Output of a DFT surrogate for materials that may not exist:

glassy Y0.47Hf0.22La0.16Al0.15O1.61 was studied in ML-r2SCAN with HSE06's shift (remark: a learned potential made the glass; this method failed a lab check), where its predicted Tauc bandgap E_g equals 5.50 eV. Mn on Mg's site in Mg2ZnS3 (Cc) was studied in ML-HSE06 (remark: further charges may be stable), where its E(0/+) - E_VBM equals 0.23 eV. Within ML-r2SCAN with HSE06 band edges, a GdSi2 contact on 6H-SiC(000-1) (remark: this method failed a lab check; 4f levels left out) is found to have a Schottky barrier height for electrons of 2.26 eV. Within ML-r²SCAN, Ba3Cu6Pb3O10 (Cm) (remark: without LO-TO splitting) is found to have a highest optical phonon frequency at Γ of 657 cm-1. Zn0.5625Cd0.4375Se0.75Te0.25/In0.1875Ga0.8125As0.375Sb0.625, coherently strained to (001)-oriented InP was studied in ML-HSE06 + SOC (remark: this method failed a lab check), where its valence band offset (Zn0.5625Cd0.4375Se0.75Te0.25 relative to In0.1875Ga0.8125As0.375Sb0.625) equals -1.07 eV. a TaRu contact on AlSb(110) was studied in ML-r²SCAN, where its interfacial energy per unit area (γ_int) equals 0.26 J/m2. Within ML-r²SCAN, Mg2ZrIn5 (I4/mmm) is found to have a plasma frequency ω_p of 5.32 eV. K0.5Na0.5NbO3/AgTa0.5Nb0.5O3 on Ba0.5Sr0.5TiO3(001) was studied in an ML model of a dielectric-dependent hybrid + SOC (remark: this method failed a lab check), where its valence band offset (K0.5Na0.5NbO3 relative to AgTa0.5Nb0.5O3) equals -0.62 eV. Within ML-r²SCAN, glassy Zr0.42Al0.27Si0.22Hf0.09O1.865 (remark: a learned potential made the glass) is found to have an ε(0) of 13.6. Within ML-r2SCAN+rVV10, CsRbPuSbS4 (P3m1) is found to have an effective mass of electrons of 10.5 m_0. TaSb3O7 (C2221) was studied in ML-r²SCAN, where its effective mass of a hole (m*_h) equals 1.87 m_0. Within ML-r2SCAN with HSE06 band edges, a WGe2 contact on 4H-SiC(000-1) (remark: this method failed a lab check) is found to have a Schottky barrier height for electrons of 1.67 eV. amorphous Al63B25Mo12 was studied in ML-r²SCAN (remark: a learned potential made the glass; the modulus is about 15% above a fully relaxed glass's), where its elastic modulus (E) equals 139 GPa. a LaGa2 contact on InGaP2(001) was studied in ML-r²SCAN, where its interfacial energy per unit area (γ_int) equals -0.14 J/m2. Within ML-r2SCAN+D3, amorphous As15Sc8Se64Te13 (remark: a learned potential made the glass) is found to have a formation energy per atom of -0.13 eV atom⁻¹. glassy Si0.71Ca0.25Ge0.04O1.75 was studied in ML-r2SCAN+rVV10 (remark: a learned potential made the glass), where its gravimetric density equals 2.60 g/cc.